Compound; Symmetry; System; Functional; Remark; Result
AlGaN2 (10-10)/CoAl interface; -; -; ML-r2SCAN with HSE06 band edges; this method failed a lab check; φ_Bn 1.74 eV
amorphous Sb56Mg33Ti11 oxide; -; -; ML-r²SCAN; a learned potential made the glass; predicted band gap E_g including band-tail states 2.84 eV
monolayer TiS3/CuZn (110); -; -; ML-r2SCAN+rVV10 with HSE06 band edges; this method failed a lab check; φ_Bn 0.18 eV
palladium; -; dilute Sb impurity; ML-r²SCAN; -; enthalpy of solution from the pure element -1.73 eV
hexagonal BO3Rh; P6_322; -; ML-r²SCAN; -; ΔH_f -1.69 eV/atom
PbSnO3/CaZrO3 heterojunction, pseudomorphic on CaZrO3(001); -; -; an ML model of a dielectric-dependent hybrid + spin-orbit coupling; this method failed a lab check; VBO (PbSnO3 relative to CaZrO3) 0.93 eV
tetragonal Ca2MnPt3Si4Y3Zn; P-4m2; -; ML-r2SCAN, from the Fermi surface; -; directionally averaged Drude plasma energy 2.44 eV
rhombohedral AlMg2O5Sc; R3m; migration of the O vacancy, ion charge: -2, path: the easiest; ML-HSE06 on a learned potential's paths; -; E_m 1.11 eV